Machine-learning estimates, not calculations

## wurtzite GaN, Ti substituting for Ga directly beside an interstitial F atom
ML-predicted HSE06 results
energy lowering upon pairing, Ti_Ga(+1) + F_i(+1) → Ti_Ga–F_i(+2): -0.01 eV

## SiGe, ordered as zinc blende (the real alloy is random), Cu_Ge-O_i pair
surrogate HSE06 results
complex binding energy with E_F at mid-gap: 0.74 eV

## SiC, interstitially diffusing Cu in the -1 charge state, 4H
ML-predicted r2SCAN results
migration barrier: 1.51 eV

## cassiterite (SnO2), nearest-neighbor pair of substitutional Si on the Sn sublattice and Al at a Sn site
surrogate HSE06 results
remark: shallow levels aren't counted
transition level above valence band (+2/+1): 0.07 eV

## bixbyite In2O3, substitutional Fe on the In sublattice paired with Ti in place of one In atom
ML-HSE06 results
stabilization energy of the pair in Fe_In(+1) + Ti_In(+1) → Fe_In–Ti_In(+2): -0.18 eV

## ZnS, interstitial Zr, q = +3, zinc-blende
ML-HSE06 results
activation energy for migration: 1.51 eV

## Al2O3 in R-3c, vacancy-mediated Mn_Al (V_Al partner), q = -3, corundum
estimated HSE06 results
migration energy: 2.48 eV

## HfSiO4 in I41/amd, Al on Si's site next to Nb on Hf's site
ML-predicted HSE06 results
binding energy for all-neutral constituents: 3.67 eV

## germanium, Lu at a site normally held by Ge next to interstitial Cl
surrogate HSE06 results
binding energy (positive if they attract) (Lu_Ge(+1) + Cl_i(+1) → Lu_Ge–Cl_i(+2)): 0.88 eV

## monoclinic ZrO2, nearest-neighbor pair of interstitial Fe and a vacancy on the Zr site
ML-predicted HSE06 results
remark: shallow levels aren't counted
transition level above valence band (-1/-2): 2.27 eV

## silicon, nearest-neighbor pair of a Li interstitial and Te in place of one Si atom
estimated HSE06 results
binding energy (positive if they attract) (Te_Si(0) + Li_i(+1) → Te_Si–Li_i(+1)): 0.43 eV

## GaAs in F-43m, F hopping via vacancies, zinc-blende, on As's site, paired with a vacancy of As, charge +3
ML-estimated HSE06 results
migration barrier: 2.37 eV

## Ga2O3, +1 state of diffusing B interstitials, β-phase
ML-predicted r2SCAN results
long-range migration barrier: 1.27 eV

## monoclinic HfO2, substitutional Ti on the Hf site adjacent to the P-on-O substitution
ML-HSE06 results
remark: shallow levels aren't counted
(+5/+3) level measured from the valence band maximum: 1.83 eV

## wurtzite AlN in P63mc, Ge_Al-Fe_i complex
ML-estimated HSE06 results
Fermi-level-dependent binding energy at the conduction band's bottom: 0.85 eV

## α-quartz SiO2, nearest-neighbor pair of an extra, interstitial potassium atom and an extra, interstitial copper atom
ML-predicted HSE06 results
remark: shallow levels aren't counted
ε(+2/0) above the valence band maximum: 4.43 eV

## cuprite Cu2O, In_int^+3
ML-estimated r2SCAN results
hopping barrier for long-range diffusion: 0.56 eV

## alpha-quartz GeO2 in P3121, Sc-on-Ge substitution adjacent to the O-on-Ge substitution
ML-estimated HSE06 results
remark: shallow levels aren't counted
-1/-2 ionization level above the VBM: 4.95 eV

## β-Si3N4, P-on-Si substitution adjacent to one P atom in place of a host N atom
ML-HSE06 results
remark: shallow levels aren't counted
ε(+3/+1) above the valence band maximum: 0.04 eV

## C in Fd-3m, Ca on the C site next to O in place of one C atom
surrogate HSE06 results
remark: shallow levels aren't counted
position of the +2/+1 level above the VBM: 0.49 eV

## GaP in F-43m, interstitial N diffusion, zinc-blende, charge 0
ML-predicted HSE06 results
diffusion barrier: 1.34 eV

## HfZrO4 in Pc, Y on the Zr sublattice and one Ag atom in place of a host Hf atom on neighbouring sites, an ordered alloy
estimated HSE06 results
remark: shallow levels aren't counted
+1/0 thermodynamic level (from VBM): 0.49 eV

## crystalline InGaZnO4, with Ga and Zn ordered in rows, nearest-neighbour configuration of the Na-on-Ga substitution and one Ge atom in place of a host In atom
estimated HSE06 results
energy released by the reaction Ge_In(+1) + Na_Ga(0) → Ge_In–Na_Ga(+1): 0.46 eV

## cubic Y2O3 in Ia-3, calcium in place of one yttrium atom next to tin replacing an yttrium atom
estimated HSE06 results
binding energy (positive if they attract) (Ca_Y(0) + Sn_Y(+1) → Ca_Y–Sn_Y(+1)): 0.35 eV

## sinoite (Si2N2O), C on O's site next to Li on Si's site
surrogate HSE06 results
binding energy of the +1 complex: 4.38 eV

## zinc-blende ZnSe, Nb on Zn's site next to O on Se's site
ML-predicted HSE06 results
binding energy, neutral complex from neutral partners: 0.32 eV

## anatase TiO2 in I41/amd, Al on Ti's site next to Cu on Ti's site
ML-HSE06 results
binding energy evaluated at mid-gap: 0.23 eV

## zinc-blende InP, mobile interstitial S in charge state -2
ML-estimated r2SCAN results
long-range migration barrier: 1.08 eV

## litharge-type SnO, Zr-on-Sn substitution in the first coordination shell of a single Y atom replacing Sn
ML-HSE06 results
fixed-charge binding energy for Y_Sn(+1) + Zr_Sn(0) → Y_Sn–Zr_Sn(+1): 0.02 eV

## bulk hexagonal BN, carbon substituting for boron paired with an In_B substitution
surrogate HSE06 results
neutral-state association energy: 0.62 eV